Machine-learning estimates, not calculations

Formula & Theory & Remark & W$_{sep}$ [J/m²] \\
\hline
interface between Hf (0001) and graphite-structured C (0001) & estimated r2SCAN+rVV10 & this method failed its lab check & 1.07 \\
R-3c Ga2O3(0001) on Fm-3m SrCl2(111) & estimated r2SCAN+rVV10 & - & 0.85 \\
CoSi (100)/AuZn (100) stack & estimated r2SCAN+rVV10 & - & 2.96 \\
ZrSi$_2$ (010)/ZrGe (010) stack & estimated r2SCAN+rVV10 & - & 2.94 \\
P42/mnm MgH2(100) on P63/mmc WSe2(0001) & estimated r2SCAN+rVV10 & - & 0.23 \\
Co$_2$MnSn (100)/HoAs (100) stack & estimated r2SCAN+rVV10 & - & 3.03 \\
ZnO (11$\bar{2}$0)/LaScO$_3$ (001) stack & estimated r2SCAN+rVV10 & - & 1.57 \\
P-3m1 Sb2Te(0001) on P-3m1 La2O3(0001) & estimated r2SCAN+rVV10 & this method failed a lab check: work of separation & 0.31 \\
6H SiC (10$\bar{1}$0)/MgO (100) stack & estimated r2SCAN+rVV10 & - & 1.36 \\
Ba$_2$ZrS$_4$ (001)/KI (100) stack & estimated r2SCAN+rVV10 & - & 0.54 \\
SrRuO$_3$ (010)/Cu$_3$Sn (001) stack & estimated r2SCAN+rVV10 & - & 1.7 \\
Hf$_3$Si$_2$ (100)/ZrH$_2$ (101) stack & estimated r2SCAN+rVV10 & - & 2.5 \\
FeAs$_2$ (010)/BiAlO$_3$ (11$\bar{2}$0) stack & estimated r2SCAN+rVV10 & - & 1.17 \\
HgIn (01$\bar{1}$2)/ZrS (001) stack & estimated r2SCAN+rVV10 & - & 0.72 \\
Nb$_3$Sn (111)/MgAl$_2$Se$_4$ (0001) stack & estimated r2SCAN+rVV10 & this method failed a lab check: work of separation & 0.73 \\
Ge$_3$N$_4$ (10$\bar{1}$0)/Ca$_3$WO$_6$ (10$\bar{1}$) stack & estimated r2SCAN+rVV10 & - & 2.42 \\
P-3m1 Ag2F(01-11) on Fm-3m NaBr(100) & estimated r2SCAN+rVV10 & this method failed a lab check: work of separation & 0.49 \\
Mo$_2$GaC (10$\bar{1}$0)/TiO$_2$ (110) [P4$_2$/mnm] stack & estimated r2SCAN+rVV10 & this method failed a lab check: work of separation & 1.17 \\
CoGa (110)/CuInSe$_2$ (103) stack & estimated r2SCAN+rVV10 & this method failed a lab check: work of separation & 1.48 \\
Mo$_3$B$_2$ (201)/NiMnSb (110) stack & estimated r2SCAN+rVV10 & - & 3.41 \\
hexagonal Co (10$\bar{1}$0)/BaNb$_2$O$_6$ (010) stack & estimated r2SCAN+rVV10 & this method failed a lab check: work of separation & 0.98 \\
interface between Zr (0001) and TaC (001) & estimated r2SCAN+rVV10 & this method has passed no lab check, and failed one on pairs that react & 3.45 \\
Pd$_4$S (001)/KLaO$_2$ (10$\bar{1}$4) stack & estimated r2SCAN+rVV10 & this method failed a lab check: work of separation & 1.6 \\
LaRh$_2$ (111)/CoGa (111) stack & estimated r2SCAN+rVV10 & - & 3.12 \\
HfH$_2$ (101)/In (001) stack & estimated r2SCAN+rVV10 & - & 1.49 \\
TaNi$_2$ (110)/RbTmS$_2$ (10$\bar{1}$1) stack & estimated r2SCAN+rVV10 & this method failed a lab check: work of separation & 1.25 \\
BaSnO$_3$ (110)/RbDyS$_2$ (10$\bar{1}$4) stack & estimated r2SCAN+rVV10 & - & 0.96 \\
Ta$_2$N (10$\bar{1}$0)/4H SiC (11$\bar{2}$0) stack & estimated r2SCAN+rVV10 & this method failed a lab check: work of separation & 3.89 \\
LuRh$_2$ (110)/hexagonal NbN (10$\bar{1}$0) stack & estimated r2SCAN+rVV10 & - & 3.03 \\
P-6m2 MoP(10-11) on R-3m KNdS2(10-11) & estimated r2SCAN+rVV10 & this method failed a lab check: work of separation & 1.01 \\
CaWO$_4$ (112)/RbHoO$_2$ (10$\bar{1}$4) stack & estimated r2SCAN+rVV10 & - & 0.87 \\
ScSb (100)/TiSi$_2$ (001) [Fddd] stack & estimated r2SCAN+rVV10 & - & 1.72 \\